Rough figures, taken from calculations and perturbed at random.

For a SrHCl (001)/SiC (110) [F-43m] stack, we find the approximate r2SCAN+rVV10 with HSE06 band edges valence offset (film less substrate) to be about -0.94 eV.
Within the approximate r2SCAN approximation, the segregation energy (from the interior of In0.25Ga0.75N) for C in place of N at the interface of In0.25Ga0.75N on GaN(0001) (2.85×10¹⁴ per cm²) takes the value -0.1 eV.
Property: migration barrier (within the (0 0 1) plane); system: Si_i migration in bulk 2H-molybdenum(IV) sulfide (P6_3/mmc, no. 194, q = 0); approximate HSE06 value: about 0.82 eV.
With exchange and correlation described by approximate r2SCAN (VASP, relaxed), the shift of the electron barrier for substitutional P on Si site 1 (3 Ge and 1 Si neighbors) in layer 2 of the a-Ni0.50(Si,Ge)0.50/Si0.5Ge0.5 interface (sample 4) is -0.15 eV.
The predicted shift of the band offsets (In0.25Ga0.75As less GaAs) for Bi in place of As at the interface of In0.25Ga0.75As on GaAs(001) (1.56×10¹⁴ per cm²), using approximate r2SCAN, is about 0.0 eV.
With exchange and correlation described by approximate r2SCAN, the transition level above valence band (-2/-3) for the Sc-vacancy pair (Sc_Al–V_Al) in wurtzite aluminium nitride (P6_3mc, no. 186) (remark: Sc_Al–v_Al can rearrange into a lower defect) is about 2.67 eV.
With exchange and correlation described by approximate HSE06, the segregation energy (from the interior of Si) for Al replacing Ge or Si at the interface between Si0.5Ge0.5 and the Si(111) substrate (areal density 1.95 × 10¹⁴ cm⁻²) (remark: the alloy is an ordered stand-in) is -0.35 eV.
Question: For the Si–vacancy pair moving on the Ge sublattice in diamond-cubic germanium (Fd-3m, no. 227, q = -2, unpaired electrons: 2) (remark: The lowest form has the vacancy as far from the guest as the definition allows, so they may repel, and be kept together only by the definition; At the lowest form or the saddle a carrier is only weakly bound, and spreads over much of the supercell; If the spin changes on the way, to 0 unpaired electrons, the barrier in r2SCAN could be as low as 0.39 eV; If the spin changes on the way, to 0 unpaired electrons, the barrier in HSE06 could be as low as 0.41 eV), what is the migration barrier (in all three dimensions) in approximate r2SCAN? Answer: 0.42 eV.
For Ag (100) deposited on CuS2 (100), the work of separation at the approximate r2SCAN+rVV10 level of theory is 0.82 J/m².
For a system consisting of Bi in place of Ge or Si at the interface of Ge on Si0.25Ge0.75(001) (1.59×10¹⁴ per cm²) (remark: the alloy is an ordered stand-in), the approximate HSE06 segregation energy (from the interior of Ge) is about 0.0 eV.
The table lists the approximate HSE06 binding energy (positive if they attract) (between neutral defects) for the In-Li pair (In_Hf–Li_i) in monoclinic hafnium dioxide as 5.86 eV.
